Properties predicted by machine learning (not calculations).

C10H20I8Se4 in P-1 was studied in ML-r2SCAN+rVV10, where its formation enthalpy equals -0.09 eV per atom.

Within ML-DFT-HSE06, monoclinic Ge2In4MnO17V2 in P21/m, monoclinic is found to have an estimated electronic band gap of 2.76 eV.

selenium in silver at 750 K was studied in ML-DFT-r2SCAN, where its Gibbs energy of GB segregation equals -0.31 eV.

A Cd substitutional on Sr in tetragonal ClFSr in P4/nmm, tetragonal was studied in ML-DD-RSH-CAM (remark: further charges may be stable), where its charge-state transition level (0/-1) referenced to the VBM equals 7.54 eV.

orthorhombic K2O4Se in Cmm2, orthorhombic was studied in ML-DFT-r2SCAN, where its high-frequency dielectric constant equals 2.36.

Within ML-DFT-r2SCAN, NbO(VO4) in Cc is found to have a mh of 2.83 m_e.

Na4FeRhO6 in C2 was studied in ML-DFT-HSE06, where its estimated electronic band gap equals 1.07 eV.

amorphous Ge0.8Ba0.2O1.1N0.47 on monolayer MoS2 was studied in ML-r2SCAN with hybrid band edges (remark: a learned potential made the glass; this method failed a lab check), where its ΔEc (Ge0.8Ba0.2O1.1N0.47 relative to MoS2) equals 1.29 eV.

Within an ML model of a learned potential, a-Si0.57Y0.21Mg0.13La0.09O1.72 is found to have a mass density (ρ) of 3.44 g cm⁻³.

Within ML-DFT-r2SCAN, tetragonal Ca2OTi6 in P4/mnc, tetragonal is found to have a formation enthalpy of -0.52 eV per atom.

monoclinic FeGaNiO5Zn in Pm, monoclinic was studied in ML-r2SCAN+U (remark: without LO-TO splitting), where its ω_max(Γ) equals 681 cm-1.

Within ML-DFT-r2SCAN, the (010) surface of Hf3Ti in Cmcm is found to have a work function Φ of 3.92 eV.

orthorhombic CoLa2O4 in Cmce, orthorhombic was studied in ML-r2SCAN+U+rVV10, where its estimated electronic band gap equals 2.31 eV.

orthorhombic GeMn2S4 in Pnma, orthorhombic was studied in ML-DFT-r2SCAN, where its electronic dielectric permittivity εel (r2SCAN meta-GGA) equals 6.61.

hexagonal Cu5O13RbV3 in P6222, hexagonal was studied in ML-HSE06, on the structure from r2SCAN+U, where its high-frequency dielectric constant equals 4.11.

Within ML-r2SCAN+U, monoclinic Mn2NaO2 in C2/m, monoclinic is found to have a formation enthalpy of -1.67 eV per atom.

orthorhombic In4NaS11Sm3 in Pnnm, orthorhombic was studied in ML-rev-vdW-DF2 (remark: 4f levels left out), where its estimated electronic band gap equals 1.07 eV.

amorphous Si61B20Al10Y9 oxynitride with 40% N was studied in ML-DFT-r2SCAN (remark: a learned potential made the glass), where its static k value equals 7.03.

orthorhombic Nb2O9Sn2 in Pcca, orthorhombic was studied in ML-r2SCAN+D4, where its estimated electronic band gap equals 2.76 eV.

Within an ML model of a dielectric-dependent hybrid with spin–orbit coupling, the β-Al1.5In0.25Ga0.25O3/β-Al1.25Ga0.75O3 interface, coherently strained to (010)-oriented β-Al0.75In0.25GaO3 (remark: this method failed a lab check) is found to have a ΔEv (β-Al1.5In0.25Ga0.25O3 relative to β-Al1.25Ga0.75O3) of -0.14 eV.

A neutral Co-site vacancy in tetragonal C4Co3Np3Si2 in I4/mmm, tetragonal (Co-rich) was studied in ML-DFT-r2SCAN, where its formation energy E_f equals 1.49 eV.

Within ML-DFT-PBEsol, the (20-1) surface of Ca3Ni2Ga4 in C2/m is found to have a work function Φ of 2.87 eV.

the NiSi2 (111)–1L PtTe2 interface was studied in ML-r2SCAN+rVV10 with HSE06 band edges (remark: this method failed a lab check), where its Ec − EF at the interface equals 0.81 eV.

a (100)-oriented tetragonal Bi2FePdTi2 surface in I-42d, tetragonal was studied in ML-DFT-r2SCAN, where its surface formation energy equals 1.24 J/m2.